Throughout this document, values are a machine-learned model's estimates of what the named functional would produce, not calculations or measurements. Some random noise has been added.

As for ZrO2 (101) (tetragonal zirconia type) covered first with 10.3 atoms of oxygen per square nanometre and then with Ta (110) (remark: this method failed a lab check: a work of adhesion's change between two substrates), the relaxed interfacial work of separation with ML-r²SCAN+rVV10 comes out at 1.6 J m-2.
In the ML-HSE06 description of a monovacancy with three Sn substituted in its first shell in Si-I after capturing the S_i defect (remark: all defects neutral), the incremental interstitial binding energy is about 3.51 eV.
The ML-r²SCAN+rVV10 work of separation for In (101) deposited over an amount of sulfur equivalent to 0.67 ML on rock salt-structured ZrC (001) (remark: this method has passed no lab check, and failed one on pairs that react) is about 0.58 J m-2.
If ML-r²SCAN is used for an interstitial boron atom where Mo3Ge meets Si (001) (remark: an idealized interface), the resulting segregation energy (negative when the best interface site is more stable than a site inside the semiconductor) is about -3.58 eV.
The ML-r²SCAN+rVV10 value of the relaxed interfacial work of separation for Os (0001)/CrB-structured VB (111) with fluorine at an areal density of 6.7 nm^-2 between film and substrate (remark: this method has passed no lab check, and failed one on pairs that react) is about 0.7 J m-2.
The ML-HSE06 binding energy (positive if they attract) (between neutral defects) for a complex of germanium-site indium and germanium-site tungsten (InGe–WGe) in zinc-blende Si<sub>0.5</sub>Ge<sub>0.5</sub> (ordered alloy) is about 0.6 eV.
Applied to phosphorus substituting for Ge at an interface site in the Ru/Ge (110) stack (remark: an idealized interface), ML-r²SCAN gives the bulk-to-interface transfer energy (dopant energy at the best interface site minus that in the semiconductor) as about -1.5 eV.
ML-HSE06 predicts the E_bind (neutral pair from neutral constituents, positive means attraction) for Re incorporated on the In sublattice complexed with Ba incorporated on the In sublattice in InP (indium phosphide) to be 0.8 eV.
The E_bind (positive means attraction) for neutral defects obtained with ML-HSE06 for Y_Ge–Zr_Ge in diamond-cubic Ge is 2.4 eV.
If ML-r²SCAN is used for an extra chlorine atom between lattice sites in the interfacial region of a-Zr0.9Al0.1O1.95/Si (001) (remark: an idealized interface; a learned potential made the glass), the resulting interface segregation energy is -5.14 eV.
The ML-HSE06 data give the complex binding energy for neutral defects (positive if bound) for the complex formed by a N vacancy defect and a Na-on-Si substitution (VN–NaSi) in β-Si$_{3}$N$_{4}$ as about 5.7 eV.
